Calculated results with some random noise added

| Formula | Space group | Case | Theory | Remark | Energy released by the reaction Sc_Hf(0) + Sc_Hf(+1) → Sc_Hf–Sc_Hf(+1) [eV] |
|---|---|---|---|---|---|
| monoclinic HfO2 | P21/c | complex of a Sc_Hf substitution and Sc at a Hf site | approximate HSE06 | the host may rearrange around Sc_Hf–Sc_Hf(+1); the host may rearrange around Sc_Hf(+1) | 1.35 |